Surrogate-model predictions

Ti5Si4(001) covered by MgAu(110) | ML-predicted r2SCAN+rVV10 | ideal work of separation (W_sep): 2.26 J/m2
La2TiO5(100) covered by AlP(110) | ML-predicted r2SCAN+rVV10 | ideal work of separation (W_sep): 2.28 J/m2
MgAu(110) covered by Tc(0001) | ML-predicted r2SCAN+rVV10 | ideal work of separation (W_sep): 2.91 J/m2
TiAl(101) covered by Nb3Si2(111) | ML-predicted r2SCAN+rVV10 | ideal work of separation (W_sep): 3.68 J/m2
P4/nmm NdOCl(001) on Im-3 IrP3(100) | ML-predicted r2SCAN+rVV10 | ideal work of separation (W_sep): 0.34 J/m2
MnF2(101) covered by Mn2Au(001) | ML-predicted r2SCAN+rVV10 (remark: this method failed a lab check: work of separation) | ideal work of separation (W_sep): 1.34 J/m2
rhombohedral GeTe(11-20) covered by CdSnAs2(110) | ML-predicted r2SCAN+rVV10 | ideal work of separation (W_sep): 0.83 J/m2
F-43m AlSb(110) on Pnma YCrO3(100) | ML-predicted r2SCAN+rVV10 | ideal work of separation (W_sep): 1.3 J/m2
MgF2(101) covered by Ta2N(11-2-1) | ML-predicted r2SCAN+rVV10 (remark: this method failed a lab check: work of separation) | ideal work of separation (W_sep): 1.23 J/m2
TaN(10-10) [P-62m] covered by LuMg(111) | ML-predicted r2SCAN+rVV10 | ideal work of separation (W_sep): 3.77 J/m2
Rb2S5(001) covered by BaCl2(100) | ML-predicted r2SCAN+rVV10 | ideal work of separation (W_sep): 0.28 J/m2
Ti3AlC(111) covered by Cu3Ge(100) | ML-predicted r2SCAN+rVV10 | ideal work of separation (W_sep): 3.39 J/m2
Ag(001)–polar orthorhombic hafnia-structured HfO2(100) interface | ML-predicted r2SCAN+rVV10 (remark: this method failed a lab check: a work of adhesion's change between two substrates) | separation work: 0.73 J/m2
I4/mmm In(110) on I-43d Y2C3(110) | ML-predicted r2SCAN+rVV10 | ideal work of separation (W_sep): 1.77 J/m2
PbF4(001) covered by Fe3O4(100) | ML-predicted r2SCAN+rVV10 (remark: this method failed a lab check: work of separation) | ideal work of separation (W_sep): 4.96 J/m2
Sr2B2O5(001) covered by Bi2SiO5(110) | ML-predicted r2SCAN+rVV10 | ideal work of separation (W_sep): 1.51 J/m2